Machine-learning estimates, not calculations

{"formula": "o-hafnium oxide", "sg": "No. 29", "case": "H interstitial complexed with a W substitutional on Hf", "xc": "ML-HSE06", "pair binding energy (> 0 is attractive) for neutral pair from neutral constituents [eV]": 1.81}